These calculated values have been blurred a little, so none is exact

According to approximate HSE06, N on O's site next to Si on Hf's site in polar orthorhombic HfO2 has an association energy for N_O(+3) + Si_Hf(0) → N_O–Si_Hf(+3) of 1.87 eV.
According to approximate HSE06, Y on Al's site next to interstitial O in α-Al2O3 (remark: Y_Al–O_i(-2) is lower with its parts further apart) has an energy gain upon Y_Al(0) + O_i(-2) → Y_Al–O_i(-2) of 1.1 eV.
According to approximate HSE06, Be replacing a Ga atom paired with Be at a Ga site in wurtzite GaN has a neutral-state association energy of 0.75 eV.